Within an ML model of a dielectric-dependent hybrid with spin–orbit coupling, strontium zirconate/lead metastannate on KTaO3(001) (remark: this method failed a lab check) is found to have an electron barrier from the first layer into the second of -1.81 eV.